Source of all values: a machine-learned model estimating the named method's output, not calculations or measurements. Some random noise has been added.

In the case of the (La_Sr + Zn_Sr) complex in tetragonal strontium titanate, the binding energy E_b (neutral defects, isolated defects minus complex) from estimated hybrid DFT (HSE06) is 0.6 eV.
The estimated hybrid DFT (HSE06) result for the complex binding energy for neutral pair from neutral constituents (positive = bound) of scandium substituting for indium paired with the iron interstitial (Sc$_\text{In}$–Fe$_\text{i}$) in ZB InP is 0.7 eV.
When the vacancy-As pair (VB–AsN) in BN (F-43m, No. 216) is treated with estimated hybrid DFT (HSE06), the binding energy Eb (neutral pair from neutral constituents, positive if bound) is 7.2 eV.
According to estimated hybrid DFT (HSE06), the Eb (neutral defects, > 0 is attractive) for a P-on-O substitution paired with the Fe interstitial (P_{O}–Fe_{i}) in corundum (alumina) equals 5.4 eV.
In the estimated hybrid DFT (HSE06) description of a pair made of Si replacing Al and a Pt interstitial defect (Si_Al–Pt_i) in rhombohedral LaAlO3, the E_b (positive if bound) for neutral pair from neutral constituents is 0.8 eV.
Question: For a complex of an interstitial Hf atom and an interstitial H atom in antiferrodistortive SrTiO<sub>3</sub>, what is the association energy (neutral defects, positive = bound) in estimated hybrid DFT (HSE06)? Answer: 0.4 eV.
Entry for a pair made of a vanadium-for-Si substitution and Pt at an interstitial site in 3C-silicon carbide: estimated hybrid DFT (HSE06) association energy (energy released on pairing) for neutral pair from neutral constituents = 1.92 eV.
Estimated hybrid DFT (HSE06) predicts the pairing energy for neutral pair from neutral constituents (isolated defects minus complex) for a pair made of Ba incorporated on the Sn sublattice and a vanadium interstitial defect in rutile SnO2 (P42/mnm) to be 5.3 eV.
Applied to the Zr-Ni pair (Zr_Zn–Niᵢ) in zinc blende ZnTe, estimated hybrid DFT (HSE06) gives the pairing energy (neutral pair from neutral constituents, energy cost of separating the pair) as 1.65 eV.
Question: For the first-neighbour pair formed by a single Ta atom replacing Te and an adsorbed Fe atom in ML MoTe2, what is the pairing energy (isolated neutral defects minus neutral pair, positive if bound) in estimated hybrid DFT (HSE06)? Answer: 1.6 eV.
In the estimated hybrid DFT (HSE06) description of the Znᵢ–Ti_Al complex in corundum (Al₂O₃), the pair binding energy (isolated defects minus complex) for neutral defects is 0.1 eV.
The estimated hybrid DFT (HSE06) result for the binding energy of the complex for neutral defects (positive means attraction) of Bi on Ce's site next to interstitial C in ceria (CeO2) (Fm-3m) is 2.8 eV.
For Mn on La's site next to interstitial Co in hexagonal La2O3 (P-3m1), estimated hybrid DFT (HSE06) gives the complex binding energy for neutral defects (positive if bound) as about 2.3 eV.
In the estimated hybrid DFT (HSE06) description of interstitial Mo next to interstitial Zr in zinc-blende GaAs (F-43m), the binding energy (positive if they attract) (between neutral defects) is 1.1 eV.
For the complex binding energy for neutral defects (positive means attraction) of a vacancy of O next to vanadium on Hf's site in HfSiO4 (I41/amd), estimated hybrid DFT (HSE06) yields about 0.76 eV.
